Machine-learning estimates, not calculations

film of Tl(0001) on GeO₂(0001) (quartz type)
functional: ML-predicted r2SCAN+rVV10
remark: this method failed a lab check: a work of adhesion's change between two substrates
work of separation: 0.47 J/m²

Ni₂Si(001) on top of Pb(100)
functional: ML-predicted r2SCAN+rVV10
work of separation: 1.94 J/m²

K(110) on top of NiTe₂(0001)
functional: ML-predicted r2SCAN+rVV10
work of separation: 0.82 J/m²

RuAl(100) on top of V₂C(111)
functional: ML-predicted r2SCAN+rVV10
work of separation: 5.6 J/m²

SrTl(111) on top of Ge₂As₂Te₅(0001)
functional: ML-predicted r2SCAN+rVV10
remark: this method failed a lab check: work of separation
work of separation: 1.28 J/m²

PrH₂(111) on top of Ni₃Sn₄(100)
functional: ML-predicted r2SCAN+rVV10
work of separation: 2.13 J/m²

HoTl(111) on top of IrO₂(110)
functional: ML-predicted r2SCAN+rVV10
work of separation: 4.5 J/m²

Gd₂BiO₂(101) on top of tetragonal MoO₂(100)
functional: ML-predicted r2SCAN+rVV10
work of separation: 1.51 J/m²

ScNiSb(110) on top of hexagonal MoTe₂(0001)
functional: ML-predicted r2SCAN+rVV10
work of separation: 0.72 J/m²

I4/mmm NbPd3(001) on P-6m2 ZrTe(11-20)
functional: ML-predicted r2SCAN+rVV10
work of separation: 2.61 J/m²

CoSn₂(110) on top of WB₂(0001)
functional: ML-predicted r2SCAN+rVV10
work of separation: 3.45 J/m²

Pb(111) on top of Te(101̄0)
functional: ML-predicted r2SCAN+rVV10
remark: this method failed a lab check: work of separation
work of separation: 0.53 J/m²

Fm-3m Co2MnGe(111) on Pmn21 Cu2ZnSiS4(010)
functional: ML-predicted r2SCAN+rVV10
remark: this method failed a lab check: work of separation
work of separation: 1.65 J/m²

CoGa(110) on top of Zr₃AlN(010)
functional: ML-predicted r2SCAN+rVV10
work of separation: 3.84 J/m²

RbAu(100) on top of BeS(110)
functional: ML-predicted r2SCAN+rVV10
work of separation: 0.58 J/m²

Au(100) on top of ZnSe(110)
functional: ML-predicted r2SCAN+rVV10
remark: this method failed a lab check: work of separation
work of separation: 0.93 J/m²

Cu(111) on top of Sb₂S₃(100)
functional: ML-predicted r2SCAN+rVV10
remark: this method failed a lab check: work of separation
work of separation: 1.03 J/m²

ZrN(100) on top of AuSn₄(010)
functional: ML-predicted r2SCAN+rVV10
work of separation: 1.4 J/m²

film of AgMg(110) on γ-LiAlO2-type LiAlO₂(100)
functional: ML-predicted r2SCAN+rVV10
remark: this method failed a lab check: a work of adhesion's change between two substrates
work of separation: 0.47 J/m²

YB₂(101̄0) on top of BaSe(100)
functional: ML-predicted r2SCAN+rVV10
remark: this method failed a lab check: work of separation
work of separation: 1.11 J/m²

ScPt₃(110) on top of In(001)
functional: ML-predicted r2SCAN+rVV10
work of separation: 3.47 J/m²

Al(111) on top of TiSe(101̄0)
functional: ML-predicted r2SCAN+rVV10
work of separation: 0.94 J/m²

HfS₂(0001) on top of Cu₂CdGeTe₄(001)
functional: ML-predicted r2SCAN+rVV10
work of separation: 0.33 J/m²

ZrMo₂O₈(201̄) on top of SrMg₂As₂(0001)
functional: ML-predicted r2SCAN+rVV10
work of separation: 1.02 J/m²